Properties predicted by machine learning for real and hypothetical materials:

CuFe2O4 (copper ferrite) (Imma, orthorhombic); ML-r2SCAN+U (remark: without LO-TO splitting); highest optical phonon frequency at Γ 679 1/cm
amorphous Zr0.76Si0.24O2; ML-r²SCAN (remark: a learned potential made the glass); zero-frequency dielectric constant 17.6
amorphous As85Ge9S6; ML-r2SCAN+rVV10 (remark: a learned potential made the glass); formation energy per atom 0.08 eV atom⁻¹
Al0.375Ga0.625As/GaAs on Si0.6875Ge0.3125(001); ML-HSE06 + SOC (remark: this method failed a lab check); valence band lineup (Al0.375Ga0.625As measured from GaAs) -0.21 eV
Na4CdCoGe2O8 (I-4, tetragonal), native O interstitial, Δμ at the growth limit of lowest defect ΔHf; ML-r2SCAN with HSE06 band edges (remark: further charges may be stable); E_form (EF at midgap) 2.04 eV
Hf8W16O63Se (R3); ML-HSE06; estimated band gap Eg 3.57 eV
Cu9ZnSi2 (P4/mmm, tetragonal); ML-r²SCAN; estimated band gap Eg 0.00 eV
Cd(0001) bonded to Sr-ended SrSnO3(010); ML-r2SCAN+rVV10 with HSE06 band edges; n-type Schottky barrier height 0.56 eV
amorphous Ge0.47Hf0.41Ta0.12O2.06; ML-r2SCAN+rVV10 (remark: a learned potential made the glass); Young's modulus 89 GPa
NiMo4C5(10-12) surface (R-3m, rhombohedral); ML-BEEF-vdW, on RPBE's structures; N adsorption energy (BEEF-vdW) -1.01 eV
Sr3N2 (strontium nitride) (R-3c, rhombohedral); ML-r²SCAN; ε∞ 6.92
Ni4In2RhVO12 (R3); ML-r²SCAN; incompressibility 188 GPa
glassy Ga-Zn-W-O (cation ratio Ga:Zn:W = 69:23:8); ML-r2SCAN with HSE06's shift (remark: a learned potential made the glass; this method failed a lab check); estimated Tauc gap 3.67 eV
3C-SiC(110) contacted by Hf; ML-r²SCAN; γ_int 0.55 J m-2
ScAsO4 (scandium arsenate) (I41/a, tetragonal); ML-r2SCAN, quasi-harmonic to first order; average linear CTE at room temperature (r2SCAN) 7.0 10⁻⁶/K
ScSi2Te8Au5 (R-3m, rhombohedral); ML-r2SCAN+rVV10; formation enthalpy -0.15 eV atom⁻¹
Rh5Ge4 (R3, rhombohedral); ML-r²SCAN; electron-phonon resistivity at 300 K 78 uOhm cm
amorphous Si0.57Y0.2Zr0.14La0.09O1.855; ML-r²SCAN (remark: a learned potential made the glass); zero-frequency dielectric constant 10.2
TiW5C5(100) surface (C2/c, monoclinic); ML-r²SCAN; DFT-r2SCAN NH3 adsorption energy -1.11 eV
amorphous Sn0.59Al0.2In0.15Ti0.06O1.825; ML-r2SCAN+rVV10 (remark: a learned potential made the glass); formation energy per atom -2.10 eV atom⁻¹
Sb(0001) bonded to Ta3N5(110); ML-r2SCAN+rVV10 with HSE06 band edges; n-type Schottky barrier height 0.56 eV
Cr6Au2Se (Cm); ML-HSE06; estimated band gap Eg 0.00 eV
NbV(PO4)3 (R3c, rhombohedral); ML-HSE06; ε∞ 3.42
InGaAs2(001) contacted by Y2C; ML-r2SCAN with HSE06 band edges (remark: this method failed a lab check); n-type Schottky barrier height -0.43 eV
BaHgTe2 (Pa-3, cubic); ML-r²SCAN; formation enthalpy -1.08 eV atom⁻¹
VSi2 on AlGaN2(000-1); ML-r2SCAN with HSE06 band edges (remark: this method failed a lab check); n-type Schottky barrier height 0.80 eV
largely disordered Hf on amorphous HfSiO4 with 7 O/nm² between them; ML-r²SCAN (remark: a learned potential made the glass; this method failed a lab check); Φm,eff 3.80 eV
Au2BiSb2 (Amm2, orthorhombic); ML-r2SCAN+rVV10; estimated band gap Eg 0.00 eV
Ag2CdPu3O12 (P1, triclinic); ML-r²SCAN; me* 7.6 m_0
Cu2MnPaO6 (P1); ML-r²SCAN; hole effective mass 3.3 m_0
BiScO3/LaLuO3 heterojunction on BaSnO3(001); an ML model of a dielectric-dependent hybrid + SOC (remark: this method failed a lab check); valence band lineup (BiScO3 measured from LaLuO3) 0.33 eV
crystalline SiCa in contact with a-HfSiO4, with 2 O/nm² at the interface; ML-r²SCAN (remark: a learned potential made the glass; this method failed a lab check); Φm,eff 3.75 eV